Machine-learning estimates for known or invented materials (not calculations).

ML-r2SCAN+rVV10 predicts that a Na(110)/V₂C(110) (ζ-Fe2N structure) stack has a film–substrate separation of 2.1 Å. ML-r2SCAN+rVV10 predicts that a CuZn(110)/Pd-terminated PdCoO₂(0001) (delafossite structure) stack has a film–substrate separation of 2.1 Å. ML-r2SCAN+rVV10 gives a CuZn(110)/Ca-terminated CaTiO₃(010) (orthorhombic perovskite structure) stack a film–substrate separation of 2.5 Å. ML-r2SCAN+rVV10 predicts that a Ca(001)/OsB₂(210) (ruthenium diboride structure) stack has a film–substrate separation of 1.3 Å. ML-r2SCAN+rVV10 gives a RuAl(110)/Si-terminated Ti₃SiC₂(0001) (312 MAX structure) stack a film–substrate separation of 1.9 Å. ML-r2SCAN+rVV10 predicts that a Re(0001)/LaB₆(111) (calcium hexaboride structure) stack has a film–substrate separation of 1.7 Å. ML-r2SCAN+rVV10 gives an Al₃Sc(111)/SrO(001) (rock salt structure) stack a film–substrate separation of 2.5 Å. ML-r2SCAN+rVV10 gives a Co(0001)/MgSiN₂(100) (β-NaFeO2 structure) stack a film–substrate separation of 1.9 Å. ML-r2SCAN+rVV10 gives a Pd(111)/KCl(001) (rock salt structure) stack a film–substrate separation of 2.7 Å. ML-r2SCAN+rVV10 predicts that a CuAu(101)/ScB₂(10−11) (aluminium diboride structure) stack has a film–substrate separation of 1.9 Å. ML-r2SCAN+rVV10 predicts that Zn(0001) on TiSi2(111) (C49 structure) has a film–substrate separation of 1.9 Å. ML-r2SCAN+rVV10 gives a Sb(0001)/Mo₂N(001) (anti-anatase structure) stack a film–substrate separation of 2.4 Å. ML-r2SCAN+rVV10 predicts that a Cu₃Au(111)/ZrO₂(101) (tetragonal zirconia structure) stack has a film–substrate separation of 2.0 Å. ML-r2SCAN+rVV10 gives Cr(110) on Ti2N(110) (anti-rutile structure) a film–substrate separation of 1.8 Å. ML-r2SCAN+rVV10 predicts that an Ir(111)/SnO(001) (litharge structure) stack has a film–substrate separation of 2.3 Å. ML-r2SCAN+rVV10 predicts that a CuPd(110)/Zr-terminated CaZrO₃(010) (orthorhombic perovskite structure) stack has a film–substrate separation of 2.0 Å. ML-r2SCAN+rVV10 predicts that a Rh(001)/ZrC(001) (rock salt structure) stack has a film–substrate separation of 1.8 Å. ML-r2SCAN+rVV10 gives an Al(001)/WSi₂(001) (molybdenum disilicide structure) stack a film–substrate separation of 2.0 Å. ML-r2SCAN+rVV10 gives Sc(0001) on ZrO2(−111) (baddeleyite structure) a film–substrate separation of 1.2 Å. ML-r2SCAN+rVV10 predicts that an Au(001)/NbB(010) (CrB structure) stack has a film–substrate separation of 2.1 Å. ML-r2SCAN+rVV10 predicts that a Ca(111)/YSi(010) (CrB structure) stack has a film–substrate separation of 2.7 Å. ML-r2SCAN+rVV10 gives a RuAl(110)/Ca-terminated CaZrO₃(010) (orthorhombic perovskite structure) stack a film–substrate separation of 2.3 Å. ML-r2SCAN+rVV10 gives a Mg(0001)/Hf-terminated SrHfO₃(010) (orthorhombic perovskite structure) stack a film–substrate separation of 2.0 Å. ML-r2SCAN+rVV10 predicts that a Rh(111)/VC(110) (rock salt structure) stack has a film–substrate separation of 1.7 Å. ML-r2SCAN+rVV10 gives Tl(0001) on BeO(11−20) (wurtzite structure) a film–substrate separation of 3.1 Å. ML-r2SCAN+rVV10 predicts that a Pd(111)/V₂C(111) (ζ-Fe2N structure) stack has a film–substrate separation of 1.5 Å. ML-r2SCAN+rVV10 predicts that a RuAl(110)/MgTiO₃(10−14) (ilmenite structure) stack has a film–substrate separation of 1.5 Å. ML-r2SCAN+rVV10 predicts that V(110) on MgGa2O4(001) (spinel structure) has a film–substrate separation of 1.5 Å. ML-r2SCAN+rVV10 predicts that TiAl(101) on La-ended La2SiO5(010) (X1 oxyorthosilicate structure) has a film–substrate separation of 1.6 Å. ML-r2SCAN+rVV10 predicts that a Sb(0001)/YTaO₄(−111) (M′-fergusonite structure) stack has a film–substrate separation of 2.5 Å. ML-r2SCAN+rVV10 predicts that a Mo(110)/B-terminated MoB₂(0001) (rhombohedral MoB₂ structure) stack has a film–substrate separation of 1.8 Å. ML-r2SCAN+rVV10 gives La(001) on WSi2(001) (molybdenum disilicide structure) a film–substrate separation of 2.1 Å.